Predictions of a model fitted to DFT for known or invented materials (not simulated directly):

Calculations on Yb$_2$Zr$_2$CuPd in #26 with ML-r²SCAN yield an elastic constant (C11) of 111 GPa.

Calculations on BiCd$_2$AuS$_4$ in #65 with ML-r²SCAN yield a universal anisotropy index of 1.4.